These calculated values have been blurred a little, so none is exact.

At the approximate HSE06 hybrid DFT level, the binding energy (positive if they attract) (between neutral defects) for Sn on In's site next to a vacancy of Ga in InGaZnO4 (P2/m, an ordered alloy) (remark: the host may rearrange around v_Ga(0); v_Ga can rearrange into a lower defect) is about 1.4 eV.
At the approximate r²SCAN (Ansatz, on VASP's structure) level, the shift of the electron barrier for a-Ti0.50Si0.50/Si interface model 1 with B_Si in plane 4 (site 4, 4 Si in the first shell) is 0.5 eV.
Method: approximate r²SCAN+rVV10 with HSE06 band edges; property: electron barrier; structure: monolayer GaS on Ag(100) (remark: this method failed a lab check: a barrier's change between two contacts, against spectra); value: about 0.38 eV.
Note that the approximate r2SCAN meta-GGA free energy of segregation to grain boundaries for Ba-doped hcp-Co at 600 K is -1.37 eV.
The value we adopt for the approximate HSE06 hybrid DFT transition level below conduction band (-2/-4) of the oxygen-oxygen pair (O_i–O_i) in o-hafnium(IV) oxide (Pca21) (remark: O_i–O_i(-4) may not be converged) is about 3.48 eV.
Method: approximate HSE06 hybrid DFT; property: binding energy (positive if they attract) (Ga_Al(-2) + O_i(-2) → Ga_Al–O_i(-4)); structure: Ga on Al's site next to interstitial O in α-Al2O3 (R-3c) (remark: some electrons of Ga_Al–O_i(-4) may be the host's own; Ga_Al–O_i(-4) may not be converged; some electrons of Ga_Al(-2) may be the host's own); value: -0.1 eV.
The approximate PBE0 value of the binding energy (positive if they attract) (C_O(-1) + K_i(+1) → C_O–K_i(0)) for the carbon-potassium pair (C_O–K_i) in α-quartz silicon(IV) oxide is 1.87 eV.
